Machine-learning estimates for real and hypothetical materials:

Calculations on amorphous Sc0.8B0.2O1.5 on a 4H-SiC substrate with ML-r2SCAN with hybrid band edges (remark: a learned potential made the glass; this method failed a lab check) yield a CBO (barrier for electrons) of 0.94 eV.